Ta10Ga6C(10-10) slab (space group P-31m) | ML-r2SCAN | work function 4.7 eV
SrAg3Zn2(30-31) slab (space group P6/mmm) | ML-r2SCAN | work function 3.4 eV
LaGdTiN(151) slab (space group Cmcm) | ML-r2SCAN | work function 2.9 eV
GaMgAgSi(100) slab (space group F-43m) | ML-r2SCAN+rVV10 | work function 4.2 eV
Pt8Cu(2-1-12) slab (space group P-31m) | ML-r2SCAN | work function 5.6 eV
YCuZnGa2(101) slab (space group I-4m2) | ML-PBEsol | work function 3.6 eV
Mo3Ga(111) slab (space group Pm-3n) | ML-PBEsol | work function 4.2 eV
Sc3AlC(210) slab (space group Pm-3m) | ML-r2SCAN | work function 3.3 eV